Machine-learning estimates, not calculations

When the nearest-neighbour pair of one Cd atom in place of a host Hf atom and Nb at a site normally held by Hf in monoclinic HfO2 is calculated with ML-predicted HSE06, the binding energy with pair and constituents neutral is 3.12 eV.